| Crystal | Symmetry | Functional | Atomisation energy per atom [eV atom⁻¹] |
|---|---|---|---|
| YRh2P2 | No. 129 | ML-DFT (r2SCAN) | 5.6 |
| La2ScIrIn | No. 65 | ML-DFT (r2SCAN) | 5.0 |
| CoLaO3 | R-3c | ML-DFT (r2SCAN) | 6.0 |
| Er3AlC3 | No. 51 | ML-r²SCAN+rVV10 | 6.4 |
| Ce4Ga3 | No. 220 | ML-r²SCAN+rVV10 | 4.3 |
| Ca3HfTi2As6 | No. 12 | ML-DFT (r2SCAN) | 4.5 |
| CaLa2Pd4As4 | Pmmm | ML-DFT (r2SCAN) | 4.6 |
| Zn3Si3Ag6Te4Se2S6 | No. 164 | ML-r²SCAN+rVV10 | 3.4 |
| Ni2HgSnTe4 | No. 33 | ML-r²SCAN+rVV10 | 3.1 |
| Y3Ag2In | No. 164 | ML-DFT (r2SCAN) | 3.9 |
| RbLi8SbSeCl12 | No. 9 | ML-r²SCAN+rVV10 | 3.3 |
| Ca3Zn2O5 | Cmcm | ML-DFT (r2SCAN) | 4.9 |
| K3AlS3 | No. 12 | ML-DFT (r2SCAN) | 3.6 |
| ErPSe4 | I41/acd | ML-DFT (r2SCAN) | 3.9 |
| Pd9Ni2Bi | No. 123 | ML-DFT (r2SCAN) | 4.1 |
| Ca2YAg | No. 99 | ML-DFT (r2SCAN) | 2.9 |
| Ca6SnBi5 | Cmmm | ML-r²SCAN+rVV10 | 3.3 |
| C21H14ClFO2Se | No. 2 | ML-r²SCAN+rVV10 | 5.2 |
| Rb2BaUSe4 | No. 10 | ML-r²SCAN+rVV10 | 4.4 |
| Ba2OSe | P-3m1 | ML-r²SCAN+rVV10 | 5.0 |
| NbTaSi2PS | No. 11 | ML-DFT (r2SCAN) | 5.7 |
| CaMn2InAl | No. 107 | ML-DFT (r2SCAN) | 3.1 |
| Zn2PtSe4 | No. 74 | ML-DFT (r2SCAN) | 3.2 |
| Fe2GaB | Cmm2 | ML-r²SCAN+rVV10 | 4.9 |